Machine-learning estimates (not first-principles results)

compound	symmetry	system	theory	remark	result
trigonal Zr$_3$C$_2$N	P$\bar{3}$m1	(0001) surface	ML-RPBE	-	adsorption energy of N by RPBE -0.79 eV
BaBi2O4	C2/m	I on O's site	ML-r²SCAN+rVV10 with HSE06 band edges	further charges may be stable	transition level above valence band (+1/0) 3.21 eV
monoclinic C$_9$H$_6$F$_3$N	P2$_1$/c	-	an ML model of an optimally tuned hybrid with spin-orbit coupling	-	estimated band gap 5.98 eV
cubic ZrP	Fm$\bar{3}$m	neutral vacancy on the P sublattice, P-rich	ML-r2SCAN meta-GGA	-	defect formation energy 3.41 eV
Ba5Ta4O15	P-3m1	-	ML-r2SCAN meta-GGA	-	mean linear thermal expansion at 300 K 11.1 ppm/K
ZnFe$_2$O$_4$ (100)/HgF$_2$ (110), coincidence cell 2	-	-	ML-r²SCAN+rVV10	this method failed a lab check	work of separation 1.91 J/m²
monoclinic CrNa$_2$Cl$_4$	P2$_1$/c	-	ML-r²SCAN+U	-	estimated band gap 1.88 eV
tetragonal Ga$_2$CoMg	I4/mmm	-	ML-r²SCAN+rVV10	-	plasma frequency 4.03 eV
Ga$_{0.625}$In$_{0.375}$As/InP heterojunction, strained to GaAs (001)	-	-	ML-HSE06 + SOC	this method failed a lab check	electron barrier from the first layer into the second 0.18 eV
Sm16Re7TcC16	Pnma	-	ML-r²SCAN, quasi-harmonic to first order	-	mean linear thermal expansion at 300 K by r2SCAN 6.6 10⁻⁶/K
hexagonal ZnZr$_5$Sb$_3$	P6$_3$/mcm	(11$\bar{2}$0) surface	ML-r²SCAN+rVV10	-	work function 4.00 eV
rhombohedral CdHg$_2$BaPHF$_4$	R$\bar{3}$m	(0001) surface	ML-r2SCAN meta-GGA	-	ionization potential 5.07 eV
film of PdSn$_3$ on 4H-SiC (0001)	-	-	ML-r2SCAN meta-GGA	-	interface energy 1.54 J/m²
hexagonal Al$_3$ZnLa$_2$	P6$_3$/mmc	(0001) surface	ML-DFT (PBEsol)	-	surface energy 1.21 J/m²
amorphous SiMgBO$_x$ (Si:Mg:B = 71:18:11)	-	-	ML-r²SCAN+rVV10	a learned potential made the glass	Young's modulus 66 GPa
tetragonal NpCoK$_2$O$_6$	I4/mmm	-	ML-r²SCAN+rVV10	-	estimated band gap 0.50 eV